Estimates for ideal, clean interfaces

an YPt<sub>2</sub>(110)/TiW(110) [bcc (110)] stack was studied in estimated r2SCAN+rVV10, where its ideal work of separation equals 4.25 J/m2.
a Fe<sub>3</sub>O<sub>4</sub>(111)/Ag(111) stack was studied in estimated r2SCAN+rVV10, where its ideal work of separation equals 1.38 J/m2.